{"formula": "TiSi2(010) [Cmcm]/cubic Y2C3(100)", "xc": "ML-r2SCAN+rVV10", "remark": "this method failed a lab check", "work of separation [J/m²]": 2.35}
{"formula": "orthorhombic Ti2Se(100)/hexagonal WC(10-11), coincidence cell 4", "xc": "ML-r2SCAN+rVV10", "remark": "this method failed a lab check", "work of separation [J/m²]": 3.63}
{"formula": "W(100) [Im-3m]/trigonal BaZnO2(10-10)", "xc": "ML-r2SCAN+rVV10", "remark": "this method failed a lab check", "work of separation [J/m²]": 2.75}
{"formula": "tetragonal Ba3In2O6(001)/monoclinic MnPS3(001)", "xc": "ML-r2SCAN+rVV10", "remark": "this method failed a lab check", "work of separation [J/m²]": 0.31}